a-Ge22Se78; ML-r2SCAN+D3 (remark: a learned potential made the glass); predicted gap without tail states: 1.77 eV
a-Si44As13S43; ML-r2SCAN+D3 (remark: a learned potential made the glass); predicted gap without tail states: 2.12 eV
amorphous Sr67Si33 oxynitride with 17% N; ML-DFT (r2SCAN) (remark: a learned potential made the glass); predicted gap with tail states: 2.61 eV
amorphous 46.2La2O3–41.3Al2O3–4.8Ta2O5–7.7SiO2 (mol%); ML-hybrid DFT (HSE06) (remark: a learned potential made the glass); predicted gap with tail states: 5.24 eV